Crystal & Space group & Method & Result \\
\hline
As8 K2 Na6 Ti7 Zr21 & Cm, No. 8 & ML-r2SCAN meta-GGA & phonon free energy F_ph(200 K) 6.4 meV atom⁻¹ \\
As2 Ge1 O14 W3 & P2_1/c, No. 14 & ML-r2SCAN+U shifted to the HSE06 gap & birefringence (λ = 589 nm) 0.118 \\
Bi1 Br1 F2 & C2/m, No. 12 & ML-r2SCAN + spin-orbit coupling & CB spin splitting 0.0 meV \\
manganese zinc iron oxide (Mn2ZnFe15O36) & P-1, No. 2 & ML-r2SCAN+U & elastic tensor component C12 101 GPa \\